Surrogate-model predictions

[ML-predicted HSE06] β-Ga2O3, single Li interstitial directly beside the B-on-Ga substitution: pair binding energy (B_Ga(0) + Li_i(+1) → B_Ga–Li_i(+1)) = 0.5 eV
[estimated HSE06] 4H-SiC, Y on the Si sublattice with Ga substituting for C as its nearest neighbour: energy released by the reaction Ga_C(-1) + Y_Si(-1) → Ga_C–Y_Si(-2) = -0.68 eV